# ML estimates for materials that may not exist (not simulated directly)

When AgSbO3/PbHfO3 on KTaO3(001) is calculated with an ML model of a dielectric-dependent hybrid + SOC (remark: this method failed a lab check), the valence band offset (AgSbO3 relative to PbHfO3) is -0.1 eV.

When the junction between LaLuO3 and LaInO3, coherently strained to (001)-oriented SrZr0.75Hf0.25O3 is calculated with an ML model of a dielectric-dependent hybrid + SOC (remark: this method failed a lab check), the valence band offset (LaLuO3 relative to LaInO3) is 0.2 eV.

We ran an ML model of a dielectric-dependent hybrid + SOC on La0.5Bi0.5Al0.25Sc0.75O3/NaTaO3 on La0.5Y0.5AlO3(001) (remark: this method failed a lab check) and found that its valence band offset (La0.5Bi0.5Al0.25Sc0.75O3 relative to NaTaO3) is 1.3 eV.

When PbTiO3/LaSc0.5Y0.5O3 on NaTaO3(001) is calculated with an ML model of a dielectric-dependent hybrid + SOC (remark: this method failed a lab check), the valence band offset (PbTiO3 relative to LaSc0.5Y0.5O3) is 1.1 eV.

We ran an ML model of a dielectric-dependent hybrid + SOC on the junction between β-Al1.25In0.25Ga0.5O3 and β-Ga0.75Al1.25O3, coherently strained to (001)-oriented β-Al0.5Ga1.5O3 (remark: this method failed a lab check) and found that its valence band offset (β-Al1.25In0.25Ga0.5O3 relative to β-Al1.25Ga0.75O3) is 0.0 eV.

When the junction between CaTi0.5Sn0.5O3 and NaNbO3, coherently strained to (001)-oriented SrTiO3 is calculated with an ML model of a dielectric-dependent hybrid + SOC (remark: this method failed a lab check), the valence band offset (CaSn0.5Ti0.5O3 relative to NaNbO3) is -0.3 eV.

When β-Al0.75Ga1.25O3/β-Al0.25In0.5Ga1.25O3 on β-In0.25Ga1.75O3(010) is calculated with an ML model of a dielectric-dependent hybrid + SOC (remark: this method failed a lab check), the valence band offset (β-Al0.75Ga1.25O3 relative to β-Al0.25In0.5Ga1.25O3) is -0.1 eV.

When the junction between K0.5Ag0.5Nb0.5Sb0.5O3 and CaZrO3, coherently strained to (001)-oriented KNbO3 is calculated with an ML model of a dielectric-dependent hybrid + SOC (remark: this method failed a lab check), the valence band offset (K0.5Ag0.5Nb0.5Sb0.5O3 relative to CaZrO3) is 0.4 eV.

When the junction between BiScO3 and SrTi0.75Zr0.25O3, coherently strained to (001)-oriented YInO3 is calculated with an ML model of a dielectric-dependent hybrid + SOC (remark: this method failed a lab check), the valence band offset (BiScO3 relative to SrZr0.25Ti0.75O3) is 0.7 eV.

When β-Ga2O3/β-Al0.25In0.5Ga1.25O3 on β-In0.25Ga1.75O3(001) is calculated with an ML model of a dielectric-dependent hybrid + SOC (remark: this method failed a lab check), the valence band offset (β-Ga2O3 relative to β-Al0.25In0.5Ga1.25O3) is -0.1 eV.

We ran an ML model of a dielectric-dependent hybrid + SOC on the junction between β-Al0.5In0.25Ga1.25O3 and β-In2Te3, coherently strained to (010)-oriented β-Al0.25Ga1.75O3 (remark: this method failed a lab check) and found that its valence band offset (β-Al0.5In0.25Ga1.25O3 relative to β-In2Te3) is -0.6 eV.

When the junction between β-Ga1.75In0.25O3 and β-Al1.25In0.5Ga0.25O3, coherently strained to (010)-oriented β-Al0.25Ga1.75O3 is calculated with an ML model of a dielectric-dependent hybrid + SOC (remark: this method failed a lab check), the valence band offset (β-In0.25Ga1.75O3 relative to β-Al1.25In0.5Ga0.25O3) is 0.1 eV.

When the junction between β-Al0.5In0.25Ga1.25O3 and β-In0.25Al0.75GaO3, coherently strained to (001)-oriented β-In0.25Ga1.75O3 is calculated with an ML model of a dielectric-dependent hybrid + SOC (remark: this method failed a lab check), the valence band offset (β-Al0.5In0.25Ga1.25O3 relative to β-Al0.75In0.25GaO3) is 0.1 eV.

When the junction between PbSnO3 and Ag0.5K0.5NbO3, coherently strained to (001)-oriented SrSnO3 is calculated with an ML model of a dielectric-dependent hybrid + SOC (remark: this method failed a lab check), the valence band offset (PbSnO3 relative to K0.5Ag0.5NbO3) is 0.2 eV.

We ran an ML model of a dielectric-dependent hybrid + SOC on the junction between Ag0.5K0.5TaO3 and BiSc0.75Ga0.25O3, coherently strained to (001)-oriented SrTiO3 (remark: this method failed a lab check) and found that its valence band offset (K0.5Ag0.5TaO3 relative to BiGa0.25Sc0.75O3) is -0.7 eV.

We ran an ML model of a dielectric-dependent hybrid + SOC on the junction between PbTiO3 and AgNbO3, coherently strained to (001)-oriented YGa0.75Lu0.25O3 (remark: this method failed a lab check) and found that its valence band offset (PbTiO3 relative to AgNbO3) is 0.3 eV.

When β-Ga2O3/β-Al0.25Ga1.75O3 on β-Al1.5Ga0.5O3(010) is calculated with an ML model of a dielectric-dependent hybrid + SOC (remark: this method failed a lab check), the valence band offset (β-Ga2O3 relative to β-Al0.25Ga1.75O3) is 0.0 eV.

We ran an ML model of a dielectric-dependent hybrid + SOC on β-Al0.25In0.25Ga1.5O3/β-In0.25Ga1.75O3 on β-Al0.5In0.25Ga1.25O3(001) (remark: this method failed a lab check) and found that its valence band offset (β-Al0.25In0.25Ga1.5O3 relative to β-In0.25Ga1.75O3) is 0.0 eV.

When the junction between La0.5Bi0.5Al0.75Sc0.25O3 and Na0.5K0.5SbO3, coherently strained to (001)-oriented LaInO3 is calculated with an ML model of a dielectric-dependent hybrid + SOC (remark: this method failed a lab check), the valence band offset (La0.5Bi0.5Al0.75Sc0.25O3 relative to K0.5Na0.5SbO3) is 0.6 eV.

When the junction between β-Ga1.75Al0.25O3 and β-Al0.75In0.5Ga0.75O3, coherently strained to (001)-oriented β-Al1.5Ga0.5O3 is calculated with an ML model of a dielectric-dependent hybrid + SOC (remark: this method failed a lab check), the valence band offset (β-Al0.25Ga1.75O3 relative to β-Al0.75In0.5Ga0.75O3) is -0.2 eV.

We ran an ML model of a dielectric-dependent hybrid + SOC on the junction between β-Ga0.5Al1.5O3 and β-Ga0.75Al1.25O3, coherently strained to (−201)-oriented β-Al1.25Ga0.75O3 (remark: this method failed a lab check) and found that its valence band offset (β-Al1.5Ga0.5O3 relative to β-Al1.25Ga0.75O3) is -0.1 eV.

We ran an ML model of a dielectric-dependent hybrid + SOC on the junction between PbTi0.25Zr0.75O3 and PbGe0.5Hf0.5O3, coherently strained to (001)-oriented Ba0.5Pb0.5SnO3 (remark: this method failed a lab check) and found that its valence band offset (PbZr0.75Ti0.25O3 relative to PbHf0.5Ge0.5O3) is 0.1 eV.

When the junction between Ca0.5Sr0.5ZrO3 and CaTi0.25Zr0.75O3, coherently strained to (001)-oriented LaScO3 is calculated with an ML model of a dielectric-dependent hybrid + SOC (remark: this method failed a lab check), the valence band offset (Sr0.5Ca0.5ZrO3 relative to CaZr0.75Ti0.25O3) is -0.2 eV.

We ran an ML model of a dielectric-dependent hybrid + SOC on β-In0.5Ga1.5O3/β-Ga2O3 on β-Al0.75Ga1.25O3(001) (remark: this method failed a lab check) and found that its valence band offset (β-In0.5Ga1.5O3 relative to β-Ga2O3) is 0.2 eV.